Approximate values from a learned model for known or invented materials (not first-principles results):

ML-r²SCAN predicts that InAl$_{2}$Na$_{3}$Te$_{3}$S$_{3}$ [P1] has an electron effective mass m* of 0.42 m0.
ML-r2SCAN+rVV10 gives KSeBr3 [P-43n] an electron effective mass m* of 0.99 m0.
ML-r2SCAN+rVV10 gives C$_{10}$H$_{11}$N$_{3}$O [Cc] an electron effective mass m* of 5.9 m0.
ML-r²SCAN gives BiY$_{2}$PO$_{8}$ [Cmmm] an electron effective mass m* of 0.58 m0.
ML-r²SCAN predicts that BiDySc$_{2}$O$_{6}$ [Fm$\bar{3}$m] has an electron effective mass m* of 0.91 m0.
ML-r²SCAN gives Ag2HfF6 [P42/mnm] an electron effective mass m* of 0.59 m0.
ML-r2SCAN+U gives TiMn$_{2}$CuO$_{6}$ [R3] an electron effective mass m* of 1.82 m0.
ML-r²SCAN predicts that Zr6TeS17 [Pm] has an electron effective mass m* of 0.79 m0.
ML-r2SCAN+rVV10 predicts that InK$_{2}$RbSb$_{2}$ [Ibam] has an electron effective mass m* of 0.50 m0.
ML-r2SCAN+U gives V$_{2}$URbO$_{8}$ [P$\bar{3}$m1] an electron effective mass m* of 2.14 m0.
ML-r²SCAN predicts that EuMgF4 [Cmcm] has an electron effective mass m* of 0.54 m0.
ML-r2SCAN+rVV10 gives Re$_{2}$O$_{7}$ [Pbca] an electron effective mass m* of 4.3 m0.